Calculated results with some random noise added

Crystal & Space group & System & Method & (+1/0) level measured from the valence band maximum [eV] \\
\hline
HfO2 & Pca21 & single H interstitial directly beside substitutional Ti on the Hf site & approximate HSE06 & 3.17 \\